Surrogate-model predictions

According to ML-estimated r²SCAN+rVV10, cubic CsPbF3(110) on top of monoclinic Ba3P14(010) has an ideal work of separation (W_sep) of 0.64 J/m2.